{"compound": "Ga in Pt at 850 K", "method": "ML-r²SCAN", "free energy of segregation to grain boundaries [eV]": -0.09}
{"compound": "amorphous Si–C–H (16 at.% Si, 38 at.% C and 46 at.% H, ρ = 2.066 g/cm³)", "method": "ML-r²SCAN+rVV10", "remark": "a learned potential made the glass", "Young's modulus [GPa]": 124}
{"compound": "amorphous Ta15Ti80Zr5", "method": "ML-r²SCAN", "remark": "a learned potential made the glass", "density [g/cm³]": 6.58}
{"compound": "monoclinic YPS4", "space_group": "C2/m", "system": "for T = 300 K", "method": "ML-r²SCAN+rVV10", "isotopically pure lattice thermal conductivity [W/(m K)]": 2.35}
{"compound": "MgZn7O8", "space_group": "Cm", "system": "interstitial Be", "method": "an ML model of the study of a defect (r²SCAN, against HSE06's band edges)", "remark": "further charges may be stable", "defect's formation energy in mid-gap, under the growth that favours it [eV]": 0.56}
{"compound": "monoclinic Ca5NiO6 (10-1)", "space_group": "C2/m", "system": "from the bulk band edges", "method": "ML-HSE", "ionization potential [eV]": 4.95}
{"compound": "LiGa2Ge2", "space_group": "I-42d", "method": "ML-PBEsol with spin–orbit coupling", "resistivity at 300 K [μΩ cm]": 28.7}
{"compound": "tetragonal Zn2Pt2SnSi", "space_group": "P4mm", "method": "ML-r²SCAN+rVV10", "bulk modulus [GPa]": 136}
{"compound": "amorphous Ge17In46Se37", "method": "ML-r²SCAN+rVV10", "remark": "a learned potential made the glass", "formation energy [eV/atom]": -0.32}
{"compound": "trigonal TiTa3Al2C2", "space_group": "P3m1", "method": "ML-r²SCAN", "bulk modulus [GPa]": 193}
{"compound": "Na3BO3", "space_group": "R-3c", "system": "Ge on B's site", "method": "ML-HSE", "remark": "further charges may be stable", "transition level above valence band (0/-1) [eV]": 3.14}
{"compound": "K6IF5", "space_group": "C2/m", "method": "ML-r²SCAN+rVV10", "hole mass [m_e]": 5.2}
{"compound": "hexagonal YGaO3", "space_group": "P6_3cm", "method": "ML-r²SCAN", "remark": "without LO-TO splitting", "highest zone-center phonon frequency [cm⁻¹]": 711}
{"compound": "tetragonal Cu16Ag8Pd3 (001)", "space_group": "I4/m", "method": "ML-r²SCAN", "surface energy [J/m²]": 1.28}
{"compound": "amorphous As3S4Te93", "method": "ML-r²SCAN with HSE06's shift", "remark": "a learned potential made the glass; this method failed a lab check", "predicted Tauc gap [eV]": 0.47}
{"compound": "monoclinic InVO4", "space_group": "P2/c", "system": "interstitial H atom (H_i)", "method": "ML-HSE", "remark": "further charges may be stable", "transition level above valence band (+1/0) [eV]": 2.16}